{"formula": "a-Sr₀.₉Hf₀.₁O₁.₁/SiGe₃", "xc": "ML-r2SCAN with hybrid band edges", "remark": "a learned potential made the glass; this method failed a lab check", "electron tunneling barrier [eV]": 1.59}